Read every value below as a machine-learned estimate of what the stated method would give, not as a calculation or measurement. Some random noise has been added.

For the relaxed work of separation (cost per unit area of detaching the film, with the impurity on the more favourable face) of Nb(110) in contact with matlockite-structured LaOCl(001) across an interface containing 8.9e14 chlorine atoms per square centimetre (remark: not checked against measurements), ML-DFT (r2SCAN) yields about 0.0 J/m2.
This section concerns a film of La(111) on B-terminated CuAl2-structured Ta2B(001) with 3.0 atoms of nitrogen per square nanometre at the interface (remark: this method has passed no lab check, and failed one on pairs that react), whose relaxed separation work in ML-r²SCAN+rVV10 is about 2.8 J/m2.
With ML-DFT (r2SCAN), the relaxed adhesion energy (work per area to split the interface, minimized over which surface keeps the impurity) for a film of TiAl(101) on rutile-structured IrO2(100) with hydrogen at a coverage of 0.90 ML at the interface (remark: not checked against measurements) is 3.77 J/m2.
With ML-r²SCAN+rVV10, the relaxed separation work (lower of the values for leaving the impurity on the film or on the substrate) for Sn(100) on B-terminated aluminium diboride-structured ZrB2(0001) with fluorine at an areal density of 6.2 nm^-2 where the two meet (remark: this method has passed no lab check, and failed one on pairs that react) is about 2.0 J/m2.
As for an interface holding 10.7 atoms/nm² of sulfur between Au(111) and lithium niobate-structured LiTaO3(10-10) (remark: not checked against measurements), the work of separation after relaxation with ML-DFT (r2SCAN) comes out at 0.2 J/m2.
Next is Y(0001) in contact with δ-MoN-structured MoN(10-10) across an interface containing 3.1e14 boron atoms per square centimetre (remark: not checked against measurements), where ML-DFT (r2SCAN) puts the work of separation (relaxed separated slabs minus the joined interface, per unit area, with the impurity on its preferred side) at 2.35 J/m2.
Property: work of separation after relaxation; system: Fe2P-structured Pd2Si(11-21) coated with Ru(0001), with 7.5 oxygen atoms per square nanometre at the boundary (remark: not checked against measurements); ML-DFT (r2SCAN) value: 1.51 J/m2.
The entry for rutile-structured MgF2(110) covered first with 1.3e15 hydrogen atoms per square centimetre and then with Al(111) (remark: this method failed a lab check: a work of adhesion's change between two substrates) records the ML-r²SCAN+rVV10 separation energy per unit area (after relaxation, impurity kept on the side that minimizes the energy) as 0.33 J/m2.
Based on ML-DFT (r2SCAN), the relaxed separation energy per unit area for TiN(001) deposited over 1.1e15 sulfur atoms per square centimetre on ZrO2(-111) (baddeleyite type) (remark: not checked against measurements) is estimated at 0.0 J/m2.
Here the film-substrate work of separation (including relaxation, with the impurity remaining on the surface where it is more stable) for the interface between Rh(001) and HfO2(100) (polar orthorhombic hafnia type) containing nitrogen impurities at 2.0e14 cm⁻² (remark: this method failed a lab check: a work of adhesion's change between two substrates) is given by ML-r²SCAN+rVV10 as 1.43 J/m2.
System: the interface between Au(001) and rock salt-structured NaCl(001) containing 6.5 carbon atoms per square nanometre (remark: this method failed a lab check: a work of adhesion's change between two substrates); functional: ML-r²SCAN+rVV10; interfacial work of separation: 0.31 J/m2.
What does ML-r²SCAN+rVV10 give for the work of separation (relaxed, with the impurity staying on whichever surface gives the lower energy) of Ag(111) in contact with rutile-structured IrO2(100) across an interface containing fluorine at a coverage of 0.90 ML (remark: this method has passed no lab check, and failed one on pairs that react)? 2.3 J/m2.
The value we adopt for the ML-DFT (r2SCAN) relaxed work of separation (cost per unit area of detaching the film, with the impurity on the more favourable face) of Nb(110) deposited over chlorine at an areal density of 13.4 nm^-2 on rock salt-structured TiN(001) (remark: not checked against measurements) is 1.18 J/m2.
Entry for the Rh(001)/O-terminated delafossite-structured PdCoO2(0001) interface after the addition of 10.9 atoms/nm² of sulfur (remark: this method has passed no lab check, and failed one on pairs that react): ML-r²SCAN+rVV10 relaxed work of separation (impurity left on the energetically preferred surface) = 0.5 J/m2.
Within the ML-DFT (r2SCAN) approximation, the relaxed interfacial work of separation for the Cu(111)/rock salt-structured HfN(001) interface with 2.9e14 sulfur atoms per square centimetre (remark: not checked against measurements) takes the value 1.0 J/m2.
When TiN(001) in contact with molybdenum disilicide-structured WSi2(001) across an interface containing nitrogen impurities at 1.5e15 cm⁻² (remark: not checked against measurements) is treated with ML-DFT (r2SCAN), the relaxed work of separation (cost per unit area of detaching the film, with the impurity on the more favourable face) is 0.6 J/m2.
